Surrogate-model predictions

HfO2 (Pca21), S migration by the interstitial mechanism, polar orthorhombic, charge 0 by surrogate DFT-r2SCAN → migration barrier 1.05 eV
corundum Al₂O₃ (#167), rhenium diffusing interstitially, 3+ charge state by ML-DFT-r2SCAN → migration barrier 4.05 eV